| compound | space group | case | theory | remark | result |
|---|---|---|---|---|---|
| HfZrVTe2 | I4mm | - | ML-r²SCAN | - | modulus of rigidity (G) 30.2 GPa |
| a-Ge0.14P0.12Te0.45Se0.29 | - | - | ML-r2SCAN+rVV10 | a learned potential made the glass | Young's modulus 17.5 GPa |
| MnNi9Al2 | P4/mmm | - | ML-r²SCAN | - | bulk modulus K 197 GPa |
| a-Al2O3 covered by largely disordered CaZr, with 7 O/nm² at the interface | - | - | ML-r²SCAN | a learned potential made the glass | unrelaxed interfacial separation energy per unit area 2.72 J/m2 |
| In0.125Ga0.875P/In0.1875Al0.8125As0.4375P0.5625 on AlAs0.25P0.75(001) | - | - | ML-HSE06 + spin-orbit coupling | this method failed a lab check | valence band offset ΔE_v (positive if lower in In0.1875Al0.8125As0.4375P0.5625) 0.13 eV |
| lead(111)/diplatinum silicide (112) stack | - | - | ML-r2SCAN+rVV10 | this method failed a lab check | work of separation (WoS) 1.73 J/m2 |
| a-Ti0.62Zr0.23Y0.15O1.925 | - | - | ML-r2SCAN+rVV10 | a learned potential made the glass | Young's modulus 127 GPa |
| Ba2ZnSO6 | Fm-3m | (331) surface, from the bulk band edges | ML-HSE06 | - | ionization energy 5.83 eV |
| a-Si0.74Ta0.19Sc0.07O2.06 | - | - | ML-r²SCAN | a learned potential made the glass | formation energy -2.96 eV/atom |
| In4GeS4(111) surface | Pa-3 | - | ML-r²SCAN | - | ionization energy 5.82 eV |
| Zr5Pb3 on diamond(001) | - | - | ML-r2SCAN with HSE06 band edges | this method failed a lab check | n-type SBH 3.94 eV |
| a-Si–C (63 at.% Si and 37 at.% C, 2.130 g/cc) | - | - | ML-r2SCAN+rVV10 | a learned potential made the glass | Young's modulus 119 GPa |
| TmV4B(11-22) surface | P6/mmm | - | ML-RPBE | - | adsorption energy of OH calculated with the RPBE functional -2.14 eV |
| Ag2CdSiS4 | Pm | Cd vacancy | ML-HSE06 | further charges may be stable | acceptor ionization energy (0/1-) 0.21 eV |
| cubic lanthanum tristannide (110) deposited on tetragonal Cu2ZnSiTe4(001) | - | - | ML-r2SCAN+rVV10 | this method failed a lab check | work of interfacial separation 1.01 J/m2 |
| Ti4Al2Zn2Ag13 | P42/mnm | V_Ti (q = 0) defect, under titanium-rich conditions | ML-r²SCAN | - | E_form 1.46 eV |
| SrAl2Te4 homobilayer | - | - | ML-r2SCAN+rVV10 | this method failed a lab check | interlayer separation energy 0.247 J/m2 |
| a-Al0.54Ga0.31In0.15O1.5 | - | - | ML-r2SCAN+rVV10 | a learned potential made the glass | Young's modulus 134 GPa |
| Sc2Ta2Cu5Pd4 | C2/m | - | ML-r²SCAN | - | estimated electronic band gap 0.00 eV |
| KZr5Te10 | P-1 | - | ML-r2SCAN+rVV10 | - | estimated electronic band gap 0.00 eV |
| Y3ZnGa2(01-12) surface | P-3m1 | - | ML-r²SCAN | - | E_vac − E_F 3.60 eV |
| Ti3Al4 | R-3m | - | ML-r²SCAN | - | estimated electronic band gap 0.00 eV |
| CsFe2Br5(100) surface | Pna21 | - | ML-r2SCAN+rVV10 | - | E_surf 0.24 J/m2 |
| a-Al0.81P0.19O1.69 | - | - | ML-r2SCAN+rVV10 | a learned potential made the glass | formation energy -3.04 eV/atom |
| Ni2ZnAl(110) surface | Fm-3m | - | ML-RPBE | - | adsorption energy of OH calculated with the RPBE functional -0.20 eV |
| Hg0.625Mg0.375Se/MgSe0.625Te0.375 on GaSb(110) | - | - | ML-HSE06 + spin-orbit coupling | this method failed a lab check | conduction band offset ΔE_c (positive if lower in Hg0.625Mg0.375Se) 1.66 eV |
| La4TlS2 | Cc | - | ML-r2SCAN, quasi-harmonic to first order | - | direction-averaged linear expansion coefficient α_L(300 K) computed with the r2SCAN functional 11.8 ppm/°C |
| gallium nitride (0001) covered by MoAl5 | - | - | ML-r2SCAN with HSE06 band edges | this method failed a lab check | n-type SBH 0.41 eV |
| Gd3Ga5S12 | Ia-3d | V_Ga (q = 0) defect, under gallium-rich conditions | ML-r²SCAN | - | E_form 4.59 eV |
| a-HfO2 covered by Nb3Mn | - | - | ML-r²SCAN | a learned potential made the glass | unrelaxed interfacial separation energy per unit area 3.03 J/m2 |
| indium phosphide (100) covered by ScNi | - | - | ML-r2SCAN with HSE06 band edges | this method failed a lab check | n-type SBH 0.09 eV |
| cubic barium oxide (100) with a hexagonal BaAg5(0001) overlayer | - | - | ML-r2SCAN+rVV10 with HSE06 band edges | this method failed a lab check | n-type SBH 0.94 eV |